amorphous Hf83Fe13Bi4 oxide by ML-r²SCAN+rVV10 (remark: a learned potential made the glass) -> formation energy -3.48 eV/atom
amorphous boron-phosphorus-nitrogen-hydrogen (26 at.% B, 15 at.% P, 7 at.% N and 52 at.% H, 2.307 g/cc) by ML-r²SCAN+rVV10 (remark: a learned potential made the glass) -> formation energy 0.04 eV/atom
amorphous germanium-arsenic-tellurium-selenium (32 at.% Ge, 7 at.% As, 31 at.% Te and 30 at.% Se) by ML-r²SCAN+rVV10 (remark: a learned potential made the glass) -> formation energy -0.04 eV/atom
amorphous Ba-Pb-Bi-O (cation ratio Ba:Pb:Bi = 56:37:7) by ML-r²SCAN+rVV10 (remark: a learned potential made the glass) -> formation energy -2.07 eV/atom
amorphous gallium-zirconium-tellurium (33 at.% Ga, 13 at.% Zr and 54 at.% Te) by ML-r²SCAN+rVV10 (remark: a learned potential made the glass) -> formation energy -0.37 eV/atom
amorphous Si-P-O (cation ratio Si:P = 69:31) by ML-r²SCAN+rVV10 (remark: a learned potential made the glass) -> formation energy -2.72 eV/atom
amorphous Y/Si/P-doped HfO2 (12 cation % Y, 6 cation % Si and 4 cation % P) by ML-r²SCAN+rVV10 (remark: a learned potential made the glass) -> formation energy -3.67 eV/atom
amorphous Ta-Ba-La-O (cation ratio Ta:Ba:La = 62:25:13) by ML-r²SCAN+rVV10 (remark: a learned potential made the glass) -> formation energy -3.25 eV/atom
amorphous SiN0.075 (2.368 g/cc) by ML-r²SCAN+rVV10 (remark: a learned potential made the glass) -> formation energy 0.16 eV/atom
amorphous iron-aluminum-boron (44 at.% Fe, 28 at.% Al and 28 at.% B) by ML-r²SCAN (remark: a learned potential made the glass) -> formation energy -0.06 eV/atom
amorphous La26Al15.9O48.2N9.9 by ML-r²SCAN+rVV10 (remark: a learned potential made the glass) -> formation energy -3.15 eV/atom
amorphous Lu-Ge-Ga-O (cation ratio Lu:Ge:Ga = 69:22:9) by ML-r²SCAN+rVV10 (remark: a learned potential made the glass) -> formation energy -3.12 eV/atom
amorphous As57Ga29Si14 oxide by ML-r²SCAN+rVV10 (remark: a learned potential made the glass) -> formation energy -1.88 eV/atom
amorphous In57Ge30Zn13 oxide by ML-r²SCAN+rVV10 (remark: a learned potential made the glass) -> formation energy -1.76 eV/atom
amorphous silicon-antimony-tellurium (18 at.% Si, 39 at.% Sb and 43 at.% Te) by ML-r²SCAN+rVV10 (remark: a learned potential made the glass) -> formation energy 0.07 eV/atom
amorphous Lu54Se35S11 by ML-r²SCAN+rVV10 (remark: a learned potential made the glass) -> formation energy -1.59 eV/atom